Machine-learning estimates, not calculations

compound, functional, remark, result
CoPt (001) (P4/mmm) on top of CaSnO3 (100) (Pnma), estimated r²SCAN+rVV10, this method failed a lab check: work of separation, work per unit area to separate the interface into two free surfaces 2.66 J m-2
ZrRu (110) (Pm-3m) on top of Si (110) (Fd-3m), estimated r²SCAN+rVV10, this method failed a lab check: work of separation, work per unit area to separate the interface into two free surfaces 3.85 J m-2
PbF4 (001) (I4/mmm) on top of Cu2CdGeTe4 (001) (I-42m), estimated r²SCAN+rVV10, -, work per unit area to separate the interface into two free surfaces 1.45 J m-2
Au (111) (Fm-3m) on top of HfTe2 (0001) (P-3m1), estimated r²SCAN+rVV10, -, work per unit area to separate the interface into two free surfaces 0.74 J m-2
Fm-3m YH2(111) on I41/a AgTcO4(101), estimated r²SCAN+rVV10, this method failed a lab check: work of separation, work per unit area to separate the interface into two free surfaces 3.05 J m-2
Co2FeAl (110) (Fm-3m) on top of CsCl (110) (Pm-3m), estimated r²SCAN+rVV10, this method failed a lab check: work of separation, work per unit area to separate the interface into two free surfaces 0.41 J m-2
Cu3Sn (100) (Pmmn) on top of Co2Si (001) (Pnma), estimated r²SCAN+rVV10, -, work per unit area to separate the interface into two free surfaces 3.03 J m-2
Pm-3m SrZrO3(110) on R-3m RbErS2(10-14), estimated r²SCAN+rVV10, -, work per unit area to separate the interface into two free surfaces 0.84 J m-2
Zr3AlN (010) (Cmcm) on top of Pd3S (001) (Cmcm), estimated r²SCAN+rVV10, -, work per unit area to separate the interface into two free surfaces 4.38 J m-2
K2PtCl6 (111) (Fm-3m) on top of YOF (01-12) (R-3m), estimated r²SCAN+rVV10, -, work per unit area to separate the interface into two free surfaces 0.46 J m-2
Ti5Te4 (110) (I4/m) on top of WO3 (001) (P4/nmm), estimated r²SCAN+rVV10, this method failed a lab check: work of separation, work per unit area to separate the interface into two free surfaces 0.79 J m-2
NbN (10-11) (P-6m2) on top of YMg (100) (Pm-3m), estimated r²SCAN+rVV10, -, work per unit area to separate the interface into two free surfaces 3.21 J m-2
Im-3m V(100) on P63/mmc Mg(10-11), estimated r²SCAN+rVV10, -, work per unit area to separate the interface into two free surfaces 2.62 J m-2
Ir(001) on LaAlO3(10−14) (rhombohedral perovskite structure), estimated r²SCAN+rVV10, this method failed a lab check: a work of adhesion's change between two substrates, reversible work per unit area to separate the interface into two free surfaces 1.76 J m-2
P63/mmc Ti2AlN(0001) on I4/mcm Hf2Ge(101), estimated r²SCAN+rVV10, -, work per unit area to separate the interface into two free surfaces 3.76 J m-2
Zn (0001) (P63/mmc) on top of MoO2 (100) (P42/mnm), estimated r²SCAN+rVV10, -, work per unit area to separate the interface into two free surfaces 0.73 J m-2
PbCl2 (001) (Pnma) on top of MgS (100) (Fm-3m), estimated r²SCAN+rVV10, -, work per unit area to separate the interface into two free surfaces 0.38 J m-2
YPt3 (100) (Pm-3m) on top of AgScSe2 (0001) (P-3m1), estimated r²SCAN+rVV10, this method failed a lab check: work of separation, work per unit area to separate the interface into two free surfaces 1.59 J m-2
Au (100) (Fm-3m) on top of KNdS2 (0001) (R-3m), estimated r²SCAN+rVV10, this method failed a lab check: work of separation, work per unit area to separate the interface into two free surfaces 0.43 J m-2
NiAl (110) (Pm-3m) on top of LaOF (101) (P4/nmm), estimated r²SCAN+rVV10, this method failed a lab check: work of separation, work per unit area to separate the interface into two free surfaces 0.99 J m-2
Pm-3m TiRu(100) on Fm-3m K2PdCl6(100), estimated r²SCAN+rVV10, this method failed a lab check: work of separation, work per unit area to separate the interface into two free surfaces 1.19 J m-2
I4/mcm CuAl2(211) on P-3m1 MgBr2(0001), estimated r²SCAN+rVV10, this method failed a lab check: work of separation, work per unit area to separate the interface into two free surfaces 0.26 J m-2
LaPt2 (110) (Fd-3m) on top of ScPt (110) (Pm-3m), estimated r²SCAN+rVV10, -, work per unit area to separate the interface into two free surfaces 2.8 J m-2
HgCdO2 (11-1) (C2/m) on top of KrF2 (101) (I4/mmm), estimated r²SCAN+rVV10, -, work per unit area to separate the interface into two free surfaces 0.47 J m-2
Mg (0001) (P63/mmc) on top of SrSi6N8 (110) (Imm2), estimated r²SCAN+rVV10, this method failed a lab check: work of separation, work per unit area to separate the interface into two free surfaces 2.2 J m-2
P6/mmm LaCu2(0001) on P-6m2 GaSe(0001), estimated r²SCAN+rVV10, this method failed a lab check: work of separation, work per unit area to separate the interface into two free surfaces 0.83 J m-2
Au (100) (Fm-3m) on top of Pb (111) (Fm-3m), estimated r²SCAN+rVV10, -, work per unit area to separate the interface into two free surfaces 1.97 J m-2
FeP2 (101) (Pnnm) on top of AlAs (100) (F-43m), estimated r²SCAN+rVV10, -, work per unit area to separate the interface into two free surfaces 2.21 J m-2
VIr3 (100) (Pm-3m) on top of CaHBr (001) (P4/nmm), estimated r²SCAN+rVV10, this method failed a lab check: work of separation, work per unit area to separate the interface into two free surfaces 0.78 J m-2
Cmcm FeAl6(111) on Fm-3m Pt(100), estimated r²SCAN+rVV10, -, work per unit area to separate the interface into two free surfaces 5.17 J m-2
P-6m2 WN(0001) on P-3m1 NiTe2(0001), estimated r²SCAN+rVV10, -, work per unit area to separate the interface into two free surfaces 2.27 J m-2
SnSe (100) (Pnma) on top of MgCl2 (0001) (P-3m1), estimated r²SCAN+rVV10, -, work per unit area to separate the interface into two free surfaces 0.22 J m-2